Surrogate-model predictions

Task: estimate the estimated hybrid DFT (HSE06) result for the (As_Hf–La_Hf) defect complex in HfZrO4 (Pc, no. 7) (an ordered alloy).
Answer: pairing energy for (As_Hf–La_Hf)^{4-} from As_Hf^{3-} + La_Hf^{-} (isolated defects minus complex) -0.02 eV

Q: What does surrogate hybrid DFT (HSE06) give for the (La_Ga–N_Sb) defect complex in zinc-blende GaSb?
A: The pairing energy for neutral defects (isolated defects minus complex) is 0.81 eV.

Q: What does ML-hybrid DFT (HSE06) give for the (Cl_O–Sc_Zn) defect complex in wurtzite ZnO?
A: The pairing energy for (Cl_O–Sc_Zn)^{2+} from Cl_O^{+} + Sc_Zn^{+} (isolated defects minus complex) is -0.75 eV.

Q: What does ML-predicted hybrid DFT (HSE06) give for the (S_O–V_Zr) defect complex in monoclinic ZrO2 (P2_1/c, no. 14)?
A: The pairing energy for (S_O–V_Zr)^{4-} from S_O^{0} + V_Zr^{4-} (isolated defects minus complex) is 1.66 eV.

Q: What does ML-predicted hybrid DFT (HSE06) give for Ti on Ge's site next to W on Ge's site in diamond-cubic Ge (Fd-3m)?
A: The pairing energy for (Ti_Ge–W_Ge)^{2+} from Ti_Ge^{0} + W_Ge^{2+} (isolated defects minus complex) is 0.26 eV.

Q: What does ML-hybrid DFT (HSE06) give for the (Se_Si–Sn_Si) defect complex in 4H-SiC?
A: The pairing energy for neutral defects (isolated defects minus complex) is 0.08 eV.

Task: estimate the surrogate hybrid DFT (HSE06) result for the (In_Ge–V_Ge) defect complex in tetragonal GeO2.
Answer: pairing energy for (In_Ge–V_Ge)^{-} from In_Ge^{-} + V_Ge^{0} (isolated defects minus complex) 0.52 eV

Task: estimate the surrogate hybrid DFT (HSE06) result for the (N_i–Na_i) defect complex in c-Si.
Answer: pairing energy for (N_i–Na_i)^{+} from N_i^{0} + Na_i^{+} (isolated defects minus complex) 0.6 eV

Task: estimate the ML-predicted hybrid DFT (HSE06) result for the (Y_Si–V_N) defect complex in Si2N2O (Cmc2_1, no. 36).
Answer: pairing energy for (Y_Si–V_N)^{2-} from Y_Si^{-} + V_N^{-} (isolated defects minus complex) 0.59 eV

Q: What does ML-hybrid DFT (HSE06) give for Na on La's site next to Zr on La's site in hexagonal La2O3 (P-3m1)?
A: The pairing energy for EF at midgap (isolated defects minus complex) is 0.48 eV.

Q: What does ML-estimated hybrid DFT (HSE06) give for the (Ga_Al–W_Al) defect complex in theta-Al2O3?
A: The pairing energy for neutral defects (isolated defects minus complex) is -0.06 eV.

Q: What does ML-predicted hybrid DFT (HSE06) give for the (Ti_In–C_i) defect complex in bixbyite In2O3 (Ia-3, no. 206)?
A: The pairing energy for (Ti_In–C_i)^{5+} from Ti_In^{+} + C_i^{4+} (isolated defects minus complex) is -0.76 eV.

Task: estimate the surrogate hybrid DFT (HSE06) result for the (Ba_Sn–Cl_O) defect complex in rutile SnO2.
Answer: pairing energy for EF at the CBM (isolated defects minus complex) 1.37 eV

Q: What does ML-estimated hybrid DFT (HSE06) give for the (Mg_B–Co_i) defect complex in h-BN?
A: The pairing energy for (Mg_B–Co_i)^{+} from Mg_B^{0} + Co_i^{+} (isolated defects minus complex) is 2.7 eV.

Task: estimate the ML-hybrid DFT (HSE06) result for the (Ga_i–H_i) defect complex in wurtzite GaN.
Answer: pairing energy for (Ga_i–H_i)^{0} from Ga_i^{+} + H_i^{-} (isolated defects minus complex) 1.77 eV

Task: estimate the ML-estimated hybrid DFT (HSE06) result for the (Fe_Si–Sn_Si) defect complex in β-Si3N4 (P6_3/m, no. 176).
Answer: pairing energy for (Fe_Si–Sn_Si)^{0} from Fe_Si^{0} + Sn_Si^{0} (isolated defects minus complex) 0.15 eV

Q: What does ML-hybrid DFT (HSE06) give for Ba on Hf's site next to Na on Hf's site in monoclinic HfO2 (P21/c)?
A: The pairing energy for Fermi level at the host's own trapped hole's level (isolated defects minus complex) is 0.76 eV.

Q: What does surrogate hybrid DFT (HSE06) give for the (Fe_i–Na_i) defect complex in quartz (SiO2) (P3_221, no. 154)?
A: The pairing energy for (Fe_i–Na_i)^{2+} from Fe_i^{+} + Na_i^{+} (isolated defects minus complex) is -1.05 eV.

Q: What does ML-predicted hybrid DFT (HSE06) give for the (Ge_Ga–S_As) defect complex in zinc-blende GaAs?
A: The pairing energy for (Ge_Ga–S_As)^{0} from Ge_Ga^{+} + S_As^{+} + 2 e⁻ (isolated defects minus complex) is 0.26 eV.

Task: estimate the estimated hybrid DFT (HSE06) result for the (S_O–Ni_i) defect complex in monoclinic Ga2O3.
Answer: pairing energy for neutral defects (isolated defects minus complex) 0.22 eV

Task: estimate the ML-hybrid DFT (HSE06) result for the (Ca_Sc–V_O) defect complex in cubic Sc2O3.
Answer: pairing energy for neutral defects (isolated defects minus complex) 4.04 eV

Q: What does estimated hybrid DFT (HSE06) give for the (N_As–N_As) defect complex in zinc-blende AlAs (F-43m, no. 216)?
A: The pairing energy for neutral defects (isolated defects minus complex) is -0.22 eV.

Task: estimate the ML-estimated hybrid DFT (HSE06) result for the (Al_Mg–Ge_Mg) defect complex in rock-salt MgO.
Answer: pairing energy for (Al_Mg–Ge_Mg)^{-} from Al_Mg^{+} + Ge_Mg^{2-} (isolated defects minus complex) 1.13 eV

Q: What does ML-estimated hybrid DFT (HSE06) give for the (V_Si–Be_i) defect complex in zinc-blende SiGe (F-43m, no. 216) (an ordered alloy)?
A: The pairing energy for (V_Si–Be_i)^{2-} from V_Si^{2-} + Be_i^{0} (isolated defects minus complex) is 2.03 eV.

Task: estimate the surrogate hybrid DFT (HSE06) result for the (Br_Se–O_Se) defect complex in 2H-WSe2 (P6_3/mmc, no. 194).
Answer: pairing energy for neutral defects (isolated defects minus complex) 0.09 eV

Task: estimate the ML-hybrid DFT (HSE06) result for the (W_In–Cu_i) defect complex in zinc-blende InP.
Answer: pairing energy for EF at the VBM (isolated defects minus complex) -0.89 eV

Task: estimate the ML-estimated hybrid DFT (HSE06) result for the (In_Hf–Zr_Hf) defect complex in HfSiO4 (I4_1/amd, no. 141).
Answer: pairing energy for (In_Hf–Zr_Hf)^{+} from In_Hf^{+} + Zr_Hf^{0} (isolated defects minus complex) -0.05 eV

Q: What does surrogate hybrid DFT (HSE06) give for the (Fe_Ga–H_i) defect complex in InGaZnO4 (P2/m, no. 10) (an ordered alloy)?
A: The pairing energy for EF at midgap (isolated defects minus complex) is 0.06 eV.

Task: estimate the ML-estimated hybrid DFT (HSE06) result for a complex of silicon at a substitutional site and vanadium in an interstitial position in diamond (C).
Answer: pairing energy for (Si_C–vanadium_i)^{0} from Si_C^{0} + vanadium_i^{0} (isolated defects minus complex) 0.7 eV

Q: What does estimated hybrid DFT (HSE06) give for the (C_Zn–Se_Te) defect complex in ZnTe (F-43m, no. 216)?
A: The pairing energy for (C_Zn–Se_Te)^{2+} from C_Zn^{2+} + Se_Te^{0} (isolated defects minus complex) is 0.02 eV.

Q: What does ML-estimated hybrid DFT (HSE06) give for the (La_Zn–Mg_Zn) defect complex in zinc-blende ZnSe?
A: The pairing energy for EF at midgap (isolated defects minus complex) is 0.07 eV.